A fitted model's guesses (not first-principles results)

crystal, method, remark, Schottky barrier to the conduction band [eV]
TaMoN/c-BN (001) interface, ML-r2SCAN with HSE06 band edges, this method failed a lab check, 3.43
ScP on α-Ga2O3(11-20), ML-r2SCAN with HSE06 band edges, this method failed a lab check, 0.56
YAu/4H-SiC (0001) interface, ML-r2SCAN with HSE06 band edges, this method failed a lab check, 1.39
VPt on AlGaN2(000-1), ML-r2SCAN with HSE06 band edges, this method failed a lab check, 1.97
"RuSb/Si (001) interface, with P segregated at the interface", ML-r2SCAN with HSE06 band edges, this method failed a lab check, 0.43
BeCu/Si (111) interface, ML-r2SCAN with HSE06 band edges, this method failed a lab check, 0.58
Ti2Pd3/4H-SiC (0001) interface, ML-r2SCAN with HSE06 band edges, this method failed a lab check, 1.43
IrSi/3C-SiC (001) interface, ML-r2SCAN with HSE06 band edges, this method failed a lab check, 0.62
Pd5In3 on AlN(0001), ML-r2SCAN with HSE06 band edges, this method failed a lab check, 2.65
SrSi/β-Ga2O3 (010) interface, ML-r2SCAN with HSE06 band edges, this method failed a lab check, 0.07
YIr/SiGe (110) interface, ML-r2SCAN with HSE06 band edges, this method failed a lab check, 0.58
Lu3Si5/AlN (10-10) interface, ML-r2SCAN with HSE06 band edges, this method failed a lab check, 2.35
PdZn/InAs (001) interface, ML-r2SCAN with HSE06 band edges, this method failed a lab check, -0.37
SrSi/InAs (001) interface, ML-r2SCAN with HSE06 band edges, this method failed a lab check, -0.70
TaNi3/InP (110) interface, ML-r2SCAN with HSE06 band edges, this method failed a lab check, 0.33
Ag3Sb/GaAs (110) interface, ML-r2SCAN with HSE06 band edges, this method failed a lab check, 0.84
Rh/6H-SiC (000-1) interface, ML-r2SCAN with HSE06 band edges, this method failed a lab check, 1.06
Nb3Ge/Ga2AsP (110) interface, ML-r2SCAN with HSE06 band edges, this method failed a lab check, 0.97
HfIr3/diamond (111) interface, ML-r2SCAN with HSE06 band edges, this method failed a lab check, 4.27
Pt3In/O-terminated diamond (111) interface, ML-r2SCAN with HSE06 band edges, this method failed a lab check, 3.73
Pd2As/GaN (000-1) interface, ML-r2SCAN with HSE06 band edges, this method failed a lab check, 2.19
Ti2Ga on c-BN(110), ML-r2SCAN with HSE06 band edges, this method failed a lab check, 3.29
V3Sn/ZnO (000-1) interface, ML-r2SCAN with HSE06 band edges, this method failed a lab check, 0.14
NbS/GaN (10-10) interface, ML-r2SCAN with HSE06 band edges, this method failed a lab check, 0.84